In(101) on NaTaO3(001) (orthorhombic perovskite structure); ML-r2SCAN+rVV10 (remark: this method failed a lab check); W_sep 0.51 J m-2
monoclinic Cu2CaIn2S5 (Cm); ML-DFT (r2SCAN); lattice contribution to the thermal conductivity at 300 K (directional average, single isotope per element, r2SCAN + BTE) 2.89 W/mK